Surrogate-model predictions for possibly hypothetical materials (not calculations)

Calculations on the monolayer WSi2N4/zirconium carbide (100) interface with ML-r2SCAN+rVV10 yield an unrelaxed W_sep of 0.38 J/m².
With ML-r2SCAN+rVV10 with HSE06 band edges, we obtain for the monolayer germanium selenide/yttrium(0001) interface (remark: this method failed a lab check) an n-type Schottky barrier of 1.00 eV.
With ML-DFT (r2SCAN), we obtain for a-Al–B–Sn–O–N (30.8 at.% Al, 10.3 at.% B, 3.6 at.% Sn, 28.8 at.% O and 26.6 at.% N) (remark: a learned potential made the glass) a static relative permittivity of 9.4.
With ML-hybrid DFT (HSE06), we obtain for O-site F (F_O) in LiPrO2 (P2_1/c, monoclinic) (remark: further charges may be stable; 4f levels left out) a transition level ε(+/0) measured from the VBM of 4.65 eV.
With ML-DFT (r2SCAN), we obtain for In4HfS4 (I-42m) a mh* of 0.88 m_e.
Calculations on monolayer BiOCl on Mg(0001) with ML-r2SCAN+rVV10 yield an unrelaxed W_sep of 0.33 J/m².
With ML-r2SCAN+rVV10 with HSE06 band edges, we obtain for CuAu(101) in contact with wurtzite-structured beryllium oxide (11−20) an n-type Schottky barrier of 5.47 eV.
With ML-hybrid DFT (HSE06), we obtain for interstitial Tm in Tm2CdS4 (Fd-3m) (remark: further charges may be stable; 4f levels left out) a transition level ε(+/0) measured from the VBM of 2.16 eV.
With ML-r2SCAN+rVV10 with HSE06 band edges, we obtain for Fm-3m Rb2O(111) on F-43m YPtSb(110) a valence band offset ΔEv (positive if lower in the substrate) of -1.63 eV.
With ML-r2SCAN+rVV10, we obtain for Zn2VO4F (Cmcm, orthorhombic) an electron band mass of 4.1 m_e.
Calculations on W on Ta's site in Ta2Ni3S8 (Pbam) with ML-hybrid DFT (HSE06) (remark: further charges may be stable) yield a transition level ε(0/-) measured from the VBM of 1.36 eV.
With ML-r2SCAN+rVV10, we obtain for AuScSe2 (I-42m, tetragonal) an electron band mass of 0.66 m_e.
Calculations on S on Cd's site in Mg2HgCdS4 (Pmm2) (in the growth that favours it most) with ML-r2SCAN with HSE06 band edges (remark: further charges may be stable) yield a defect formation energy at mid-gap of 2.02 eV.
Calculations on a-SiAsSb (atomic ratio Si:As:Sb = 54:29:17) with ML-r2SCAN+rVV10 (remark: a learned potential made the glass) yield a Young's modulus of 61 GPa.
With ML-r2SCAN+rVV10, we obtain for cubic TiIr3(110)/monoclinic Y2MoO6(100) (remark: this method failed a lab check) an ideal work of separation (W_sep) of 1.94 J/m².
Calculations on In0.125Ga0.875N/Mg0.25Cd0.0625Zn0.6875O on AlN(0001) with ML-HSE06 with spin–orbit coupling (remark: this method failed a lab check) yield a conduction band offset ΔEc (positive if lower in the first layer) of 0.14 eV.
Calculations on LiGaSi (P-3m1, trigonal) with ML-DFT (r2SCAN) yield a modulus of elasticity in shear of 42.9 GPa.
Calculations on the (0 1 0) surface plane of Ba3Cu2O5 (Immm, orthorhombic) (from the bulk band edges) with ML-hybrid DFT (HSE06) yield a VBM depth below vacuum of 4.13 eV.
Calculations on the (1 3 1) surface plane of ZrNb5C6 (C2/m, monoclinic) with ML-RPBE yield a RPBE Ead(NH3) of -0.63 eV.
Calculations on amorphous Y86Hf8Ti6 oxide with ML-DFT (r2SCAN) (remark: a learned potential made the glass) yield a static relative permittivity of 19.2.
Calculations on amorphous Zr0.9Ti0.1O1.22N0.52 on Si with ML-r2SCAN with hybrid band edges (remark: a learned potential made the glass; this method failed a lab check) yield a conduction-edge offset (insulator minus the semiconductor) of 0.48 eV.
With ML-r2SCAN+rVV10, we obtain for double-layer AgNH3Br (remark: this method failed a lab check) a work of adhesion (Wad) of 0.325 J/m².
Calculations on Y2NiGaSi5 (Amm2, orthorhombic) with ML-DFT (r2SCAN) yield an estimated band-gap energy of 0.00 eV.
With ML-DFT (r2SCAN), we obtain for CsAl3P6O20 (C222_1, orthorhombic) an estimated band-gap energy of 6.33 eV.